Compound	Theory	Free energy of segregation to grain boundaries [eV]
Ti with La in solid solution (400 K)	ML-r²SCAN	-0.48
Pd in Al at 550 K	ML-r²SCAN	-0.38
Rh with I in solid solution (600 K)	ML-r²SCAN	-1.32
Na in Ag at 850 K	ML-r²SCAN	-0.23